Formula, Space group, System, Theory, Isotopically pure lattice thermal conductivity [W/(m K)]
tetragonal Ag2BeSnS4, "I-42m, #121", 300 K, ML-r2SCAN, 1.33